a Sr3BiN(110)/WO3(001) heterostructure was studied in ML-r²SCAN+rVV10 with HSE06 band edges, where its valence offset (film less substrate) equals 2.25 eV.
a tetragonal BaTiO3(100)/Ba4Ta2O9(0001) heterostructure was studied in ML-r²SCAN+rVV10 with HSE06 band edges, where its valence offset (film less substrate) equals -0.38 eV.